Learned estimates of DFT results for known or invented materials:

## LaVSe<sub>3</sub>S (space group P-1)
ML-HSE06 with spin-orbit coupling results
estimated bandgap: 1.3 eV

## monolayer GaS on Os(10-10)
ML-r2SCAN+rVV10 results
unrelaxed work of adhesion: 1.3 J/m²

## Fm-3m LaSb(100)/Fm-3m Ar(110) contact
ML-r2SCAN+rVV10 with HSE06 band edges results
remark: this method failed a lab check
n-SBH: 3.0 eV

## BaAl<sub>2</sub>Sb<sub>2</sub> (space group R-3m)
ML-HSE06 hybrid DFT results
estimated bandgap: 0.0 eV

## Ti<sub>3</sub>Hf in contact with amorphous ZrO<sub>2</sub>
ML-r2SCAN meta-GGA results
remark: a learned potential made the glass; this method failed a lab check
effective work function of the metal on the dielectric: 3.7 eV

## Si3Tc2PtO9 (space group P1)
ML-r2SCAN+U results
remark: without LO-TO splitting
highest optical phonon frequency at Γ: 1083 cm^-1

## amorphous Si<sub>26</sub>Ge<sub>10</sub>S<sub>49</sub>Te<sub>15</sub>
an ML model of a learned potential results
density: 2.4 g/cm³

## Ir<sub>4</sub>Rh<sub>5</sub>Zn (space group P4/mmm)
ML-r2SCAN meta-GGA results
compression modulus: 294 GPa

## Mg3Cu3BO9 (space group P2/m)
ML-HSE06 hybrid DFT results
estimated bandgap: 1.9 eV

## Ba<sub>2</sub>CaH<sub>6</sub> (space group Cc)
ML-r2SCAN+rVV10 results
estimated bandgap: 3.2 eV

## CuCdAlTe<sub>3</sub> (space group Cm), magnesium on the copper site
ML-r2SCAN+rVV10 with HSE06 band edges results
remark: further charges may be stable
(+1/0) defect level above the top of the valence band: 1.5 eV

## ABW-type CsAlSiO<sub>4</sub>
ML-r2SCAN meta-GGA results
ε<sub>∞</sub>: 2.5

## CsCd<sub>2</sub>AsTe (space group P4/mmm)
ML-r2SCAN+rVV10 results
CBM effective mass: 0.14 m₀

## Ca4Sb2O (space group I4/mmm), N on O's site
ML-r2SCAN+rVV10 with HSE06 band edges results
remark: further charges may be stable
(+1/0) defect level above the top of the valence band: 0.0 eV

## Ta3Mo (space group Pm-3n)
ML-r2SCAN+rVV10 results
E<sub>f</sub>: 0.0 eV per atom

## PdGa₂TiLuSr (space group P4̄2m, No. 111), (001) slab
ML-r2SCAN+rVV10 results
work function φ: 2.2 eV

## amorphous Si<sub>0.64</sub>Ti<sub>0.27</sub>Al<sub>0.09</sub>O<sub>1.398</sub>N<sub>0.372</sub>
ML-r2SCAN meta-GGA results
remark: a learned potential made the glass
ΔE<sub>f</sub>: -2.5 eV per atom

## HfSn<sub>2</sub>O<sub>6</sub> (space group Pnma)
ML-HSE06 hybrid DFT results
static dielectric constant: 15

## AgIn<sub>8</sub>Ga<sub>2</sub> (space group Immm)
ML-DFT (PBEsol) results
compression modulus: 49 GPa

## Sc29N30 (space group P3m1)
ML-r2SCAN meta-GGA results
compression modulus: 193 GPa

## Mg<sub>16</sub>IrAs<sub>7</sub>N<sub>24</sub> (space group Pm), magnesium-on-iridium antisite
ML-r2SCAN with HSE06 band edges results
remark: further charges may be stable
(+1/0) defect level above the top of the valence band: 0.6 eV

## O<sub>6</sub>AgAu<sub>5</sub> (space group Cmmm)
ML-r2SCAN meta-GGA results
bare plasma frequency ω<sub>pl</sub>: 2.6 eV

## KGaSi<sub>3</sub>O<sub>8</sub> feldspar (space group P-1)
ML-r2SCAN meta-GGA results
electronic contribution to the dielectric constant from r2SCAN: 2.4

## CuRuO<sub>4</sub> (space group P2<sub>1</sub>/c)
ML-r2SCAN+rVV10 results
estimated bandgap: 0.0 eV

## MgBr<sub>2</sub> (magnesium bromide) (space group Pnma)
ML-r2SCAN and r2SCAN+rVV10 results
ε<sub>∞</sub>: 3.3

## amorphous Al<sub>0.88</sub>B<sub>0.12</sub>O<sub>1.245</sub>N<sub>0.17</sub>
ML-r2SCAN+rVV10 results
remark: a learned potential made the glass
energy of formation: -2.9 eV per atom

## Pt<sub>3</sub>Sc in contact with amorphous ZrO<sub>2</sub>, with 2 O/nm² at the interface
ML-r2SCAN meta-GGA results
remark: a learned potential made the glass
unrelaxed W<sub>sep</sub>: 3.5 J/m²

## Li4Mn9AsO21 (space group I-4m2)
ML-r2SCAN meta-GGA results
rigidity modulus: 73 GPa

## Ti<sub>2</sub>InN (space group R-3m)
ML-r2SCAN, quasi-harmonic to first order results
r²SCAN orientation-averaged coefficient of linear thermal expansion at room temperature: 9 ppm/°C

## Rb2RaBr4 (space group I-42d), at 300 K
ML-r2SCAN+rVV10 results
isotopically pure lattice thermal conductivity: 0.5 W/m·K

## interface between amorphous Si<sub>0.9</sub>Ca<sub>0.1</sub>O<sub>1.9</sub> and single-layer WS<sub>2</sub>
ML-r2SCAN with hybrid band edges results
remark: a learned potential made the glass; this method failed a lab check
ΔE<sub>c</sub> (Si<sub>0.9</sub>Ca<sub>0.1</sub>O<sub>1.9</sub> relative to WS<sub>2</sub>): 2.6 eV

## Ni<sub>2</sub>Ga<sub>2</sub>Al (space group P-3m1)
ML-r2SCAN meta-GGA results
estimated bandgap: 0.0 eV